Approximate values from a learned model for real and hypothetical materials.

[an ML model of a learned potential] amorphous Sb68Sr32 oxide: volumetric mass density = 4.5 g/cm³
[ML-r2SCAN meta-GGA] SiO₂ covered by Pt₃Ni (remark: a learned potential made the glass; this method failed a lab check): EWF = 5.0 eV
[ML-r²SCAN+rVV10 with HSE06 band edges] Pm-3m Rb3AuO(100) on Pm-3m CsCl(110): valence band offset of Rb₃AuO with respect to CsCl = 3.4 eV
[ML-r2SCAN meta-GGA] GdTiNbO6 [Pnc2]: compression modulus = 166 GPa
[ML-r2SCAN meta-GGA] Al₂O₃ covered by crystalline Hf₃Zr (remark: a learned potential made the glass; this method failed a lab check): EWF = 3.6 eV
[ML-HSE06 with spin–orbit coupling] CdSe₀.₈₁₂₅S₀.₁₈₇₅–Ga₀.₅₆₂₅Al₀.₄₃₇₅Sb heterointerface, pseudomorphic on Hg₀.₂₅Mg₀.₇₅Se(001) (remark: this method failed a lab check): conduction band offset of Al₀.₄₃₇₅Ga₀.₅₆₂₅Sb with respect to CdS₀.₁₈₇₅Se₀.₈₁₂₅ = 1.1 eV
[ML-HSE06 hybrid DFT] InZnF₄ [P1, triclinic]: predicted band gap E_g = 3.6 eV
[ML-r2SCAN meta-GGA] YRh2Si2 [I4/mmm], (101) surface: surface energy σ = 2.1 J m⁻²
[ML-r2SCAN meta-GGA] Cu5Al4 [P63/mcm], Al and Cu on each other's sites, charge: 0: defect formation energy E_form of a closely spaced antisite pair = 0.7 eV
[ML-r²SCAN+rVV10] In3PS3 [Pmn21]: CBM effective mass = 0.19 m_e
[ML-r2SCAN meta-GGA] amorphous Zr₀.₅₈Al₀.₂₂Si₀.₂ (remark: a learned potential made the glass): formation energy = -0.5 eV atom⁻¹
[ML-r²SCAN+rVV10] BiOI monolayer supported on CoSi₂(111): work of separation without relaxation = 0.3 J m⁻²
[ML-r2SCAN meta-GGA] MgGeAs2 [I-42d], Ge and Mg on each other's sites, charge: 0: defect formation energy E_form of a closely spaced antisite pair = 1.3 eV
[ML-r²SCAN+rVV10] amorphous Zr₀.₀₇Te₀.₈₇Se₀.₀₆ (remark: a learned potential made the glass): volumetric mass density = 5.6 g/cm³
[ML-HSE06 hybrid DFT] SrSb₂Xe₅F₂₂ [Fmmm, orthorhombic]: predicted band gap E_g = 4.6 eV
[ML-r²SCAN+rVV10] Bi₂SnSe [P2₁/m, monoclinic]: enthalpy of formation = -0.2 eV atom⁻¹